Machine-learning estimates, not calculations

formula, space group, case, functional, result
α-quartz SiO2, -, 1NN complex of a single Cu interstitial with the O vacancy, surrogate HSE06, equilibrium binding energy at the conduction band's bottom 0.86 eV
β-Ga2O3, -, vacant O site beside a W_Ga substitution, surrogate HSE06, energy gain upon W_Ga(+3) + v_O(+2) → W_Ga–v_O(+5) -1.85 eV
hexagonal GaN, -, Y_Ga-V_Ga complex, ML-estimated HSE06, neutral binding energy 0.57 eV
diamond cubic Si, Fd-3m, Te substituting for Si and the La-on-Si substitution on neighbouring sites, estimated HSE06, neutral binding energy 1.5 eV
monoclinic ZrO2, -, Ca on Zr's site next to interstitial Cu, ML-predicted HSE06, fixed-charge binding energy for Ca_Zr(-2) + Cu_i(+1) → Ca_Zr–Cu_i(-1) 0.7 eV
wurtzite BeO, -, Ta on Be's site next to a vacancy of O, ML-HSE06, pair binding energy (Ta_Be(+3) + v_O(+2) → Ta_Be–v_O(+5)) -3 eV
baddeleyite-type HfO2, -, vacancy on the O sublattice adjacent to substitutional K on the Hf site, ML-HSE06, binding energy of the pair in charge state +2 1.57 eV
zinc-blende InP, -, nearest-neighbour pair of substitutional Zn on the In site and a single O interstitial, surrogate HSE06, binding energy (positive if they attract) (Fermi level at the conduction band's bottom) 0.12 eV
molybdenite (MoS2), P63/mmc, Cl_S-Sc_Mo complex, ML-HSE06, binding energy associated with Cl_S(+1) + Sc_Mo(-2) → Cl_S–Sc_Mo(-1) 1.45 eV
cubic BN, -, one S atom in place of a host N atom directly beside one Zn atom in place of a host B atom, ML-estimated HSE06, energy gain upon S_N(+1) + Zn_B(-1) → S_N–Zn_B(0) 0.71 eV
zinc-blende ZnS, F-43m, single W atom replacing Zn and an extra Ni atom between lattice sites side by side, surrogate HSE06, binding energy (positive if they attract) (W_Zn(+1) + Ni_i(0) → W_Zn–Ni_i(+1)) 0.39 eV
zinc-blende GaAs, -, nearest-neighbor pair of a Cl interstitial and a Sn atom occupying a Ga site, ML-estimated HSE06, binding energy of the complex formed via Sn_Ga(+1) + Cl_i(+1) → Sn_Ga–Cl_i(+2) -0.31 eV
zinc-blende ZnTe, -, Sr on Zn's site next to a vacancy of Te, ML-predicted HSE06, binding energy evaluated at the valence band's top 0.63 eV
2H-WS2, P63/mmc, Cd substituting for W paired with Se replacing a S atom, ML-HSE06, binding energy (positive if they attract) (Fermi level at the valence band's top) 0.17 eV
bixbyite In2O3, -, complex of Ni at an In site and interstitial F, ML-estimated HSE06, complex binding energy for total charge -2 -0.26 eV
anatase TiO2, I41/amd, substitutional C on the Ti sublattice next to a Fe interstitial, ML-predicted HSE06, binding energy of the complex formed via C_Ti(0) + Fe_i(+2) → C_Ti–Fe_i(+2) 1.07 eV
diamond, -, O on C's site next to interstitial Ni, ML-estimated HSE06, "energy lowering upon pairing, O_C(+1) + Ni_i(+1) → O_C–Ni_i(+2) 0.5 eV"
hexagonal La2O3, P-3m1, Se_O-H_i pair, surrogate HSE06, fixed-charge binding energy (q = +3) 0.07 eV
c-BAs, -, Cu_i-Fe_i pair, ML-HSE06, binding energy (positive if they attract) (Cu_i(-1) + Fe_i(0) → Cu_i–Fe_i(-1)) 0.68 eV
"Hf0.5Zr0.5O2 in hafnia's polar orthorhombic form, with Hf and Zr in alternate (001) planes", -, Sc at a site normally held by Hf directly beside P on the Hf sublattice, ML-estimated HSE06, binding energy (positive if they attract) (Fermi level at the host's own trapped hole's level) 0.19 eV
germanium, -, P_Ge-N_i complex, ML-HSE06, binding energy (positive if they attract) (P_Ge(+1) + N_i(0) → P_Ge–N_i(+1)) 0.42 eV
"In0.5Ga0.5As, with In and Ga in alternate (001) planes (the real alloy is mostly random)", -, complex of S replacing an As atom and substitutional Sr on the Ga sublattice, surrogate HSE06, energy released by the reaction S_As(+1) + Sr_Ga(-1) → S_As–Sr_Ga(0) 0.78 eV
cuprite Cu2O, -, Na on Cu's site next to Y on Cu's site, ML-HSE06, energy gain upon Na_Cu(0) + Y_Cu(+1) → Na_Cu–Y_Cu(+1) 0.18 eV
sapphire (Al2O3), -, substitutional Sr on the Al sublattice beside K substituting for Al, surrogate HSE06, binding energy with pair and constituents neutral 1.53 eV